Estimates for ideal, clean interfaces

| formula | theory | remark | result |
|---|---|---|---|
| ErMg(100) on Cu2HgGeS4(001) | ML-r2SCAN+rVV10 | this method failed a lab check: work of separation | work of separation (WoS) 4.2 J/m^2 |
| I4/mmm Sr4As2O(001) on I4/mmm Ca4P2O(001) | ML-r2SCAN+rVV10 | - | work of separation (WoS) 0.8 J/m^2 |
| YGe(001) on SrHfO3(001) | ML-r2SCAN+rVV10 | this method failed a lab check: work of separation | work of separation (WoS) 1.4 J/m^2 |
| I41/amd TiO2(112) on Pca21 CoAsS(010) | ML-r2SCAN+rVV10 | - | work of separation (WoS) 1 J/m^2 |
| Fe(110) on InTaO4(010) (wolframite structure) | ML-r2SCAN+rVV10 | this method failed a lab check: a work of adhesion's change between two substrates | interfacial cleavage energy 2 J/m^2 |
| Pm-3m HoHg(100) on C2/m Ni3Sn4(001) | ML-r2SCAN+rVV10 | - | work of separation (WoS) 2.8 J/m^2 |
| Pm-3m ScAl3(100) on I41/amd ZrSiO4(110) | ML-r2SCAN+rVV10 | this method failed a lab check: work of separation | work of separation (WoS) 1.3 J/m^2 |
| SmRh(110) on B(01-12) | ML-r2SCAN+rVV10 | this method failed a lab check: work of separation | work of separation (WoS) 3.6 J/m^2 |
| Ac(111) on Nb3Te4(10-10) | ML-r2SCAN+rVV10 | - | work of separation (WoS) 1.6 J/m^2 |
| Y2BiO2(001) on Tm(10-10) | ML-r2SCAN+rVV10 | - | work of separation (WoS) 2.6 J/m^2 |
| Sc2C(0001) on Zr5Ge3(10-10) | ML-r2SCAN+rVV10 | - | work of separation (WoS) 3 J/m^2 |
| TiB2(0001) on CoSi2(110) | ML-r2SCAN+rVV10 | - | work of separation (WoS) 5.2 J/m^2 |